Surrogate-model predictions

| formula | theory | remark | result |
|---|---|---|---|
| Pd(001) on CaZrO3(001) (orthorhombic perovskite structure) | ML-r²SCAN+rVV10 | this method failed a lab check: a work of adhesion's change between two substrates | ideal work of separation (W_sep) 1.37 J/m2 |
| Ti5Se4(110) (I4/m)/CaCd2P2(10-11) (P-3m1) stack | ML-r²SCAN+rVV10 | this method failed a lab check: work of separation | separation work 0.76 J/m2 |
| IrGe4(0001) (P3_121)/BaCO3(001) (Pnma) stack | ML-r²SCAN+rVV10 | this method failed a lab check: work of separation | separation work 0.42 J/m2 |
| Ir2Si(010) (Pnma)/Tm(0001) (P6_3/mmc) stack | ML-r²SCAN+rVV10 | - | separation work 4.65 J/m2 |
| Cr3C2(100) (Pnma)/Al(100) (Fm-3m) stack | ML-r²SCAN+rVV10 | - | separation work 3.95 J/m2 |
| LaRh(010) (Cmcm)/LiPb(10-11) (R-3m) stack | ML-r²SCAN+rVV10 | - | separation work 1.44 J/m2 |
| TaP(103) (I4_1md)/TaB(001) (Cmcm) stack | ML-r²SCAN+rVV10 | - | separation work 3.49 J/m2 |
| IrGe(001) (Pnma)/SrHCl(001) (P4/nmm) stack | ML-r²SCAN+rVV10 | this method failed a lab check: work of separation | separation work 0.33 J/m2 |
| Ta3B2(110) (P4/mbm)/MgCu2(111) (Fd-3m) stack | ML-r²SCAN+rVV10 | - | separation work 3.76 J/m2 |
| Zr5Te4(100) (I4/m)/LaGaO3(001) (Pnma) stack | ML-r²SCAN+rVV10 | this method failed a lab check: work of separation | separation work 1.08 J/m2 |
| CaCl2(110) (Pnnm)/BaF2(110) (Fm-3m) stack | ML-r²SCAN+rVV10 | - | separation work 0.43 J/m2 |
| TaIr3(111) (Pm-3m)/LaMg(100) (Pm-3m) stack | ML-r²SCAN+rVV10 | - | separation work 3.34 J/m2 |
| Sn(101) (I4_1/amd)/Zn2SnO4(010) (Imma) [spinel (110)] stack | ML-r²SCAN+rVV10 | this method failed a lab check: work of separation | separation work 1.72 J/m2 |
| Pm-3m NdB6(111) on R-3m MoB2(10-14) | ML-r²SCAN+rVV10 | - | separation work 2.3 J/m2 |
| In4Te3(010) (Pnnm)/AgInTe2(110) (I-42d) stack | ML-r²SCAN+rVV10 | - | separation work 0.33 J/m2 |
| Ag(111) (Fm-3m)/MnPt(001) (P4/mmm) stack | ML-r²SCAN+rVV10 | - | separation work 2.71 J/m2 |
| TiRu(111) (Pm-3m)/LaSe(100) (Fm-3m) stack | ML-r²SCAN+rVV10 | - | separation work 2.35 J/m2 |
| La(001) on WSi2(101) (molybdenum disilicide structure) | ML-r²SCAN+rVV10 | this method has passed no lab check, and failed one on pairs that react | ideal work of separation (W_sep) 2.98 J/m2 |
| AlTi4N3(0001) (P6_3/mmc)/ZrTe5(010) (Cmcm) stack | ML-r²SCAN+rVV10 | - | separation work 2.12 J/m2 |
| Hf3AlN(001) (Cmcm)/Pd3B(010) (Pnma) stack | ML-r²SCAN+rVV10 | - | separation work 3.92 J/m2 |
| W(110) on Ta2O5(111) (B-type pentoxide structure) | ML-r²SCAN+rVV10 | this method failed a lab check: a work of adhesion's change between two substrates | ideal work of separation (W_sep) 1.9 J/m2 |
| I4/mcm W5Si3(100) on Pm-3m RbCaF3(100) | ML-r²SCAN+rVV10 | this method failed a lab check: work of separation | separation work 0.83 J/m2 |
| C2/m Ni3Sn4(001) on R-3m Bi4Se3(0001) | ML-r²SCAN+rVV10 | - | separation work 0.85 J/m2 |
| PrPt2(111) (Fd-3m)/CaGa4O7(100) (C2/c) stack | ML-r²SCAN+rVV10 | this method failed a lab check: work of separation | separation work 3.25 J/m2 |